Properties predicted by machine learning for real and hypothetical materials (not calculations).

ordered Zn$_{0.75}$Mg$_{0.25}$Te (100) (P$\bar{4}$3m, #215) was studied in ML-RPBE, where its RPBE-calculated chlorine adsorption energy ΔE_Cl* equals 0.2 eV.